Calculated results with some random noise added

formula; symmetry; system; functional; remark; (+1/0) level's depth below the conduction band minimum [eV]
monoclinic HfO2; P2_1/c; substitutional Lu on the Hf site neighboring substitutional La on the Hf site; approximate HSE; "the host may rearrange around La_Hf–Lu_Hf(+1); the host may rearrange around La_Hf–Lu_Hf(0)"; 4.77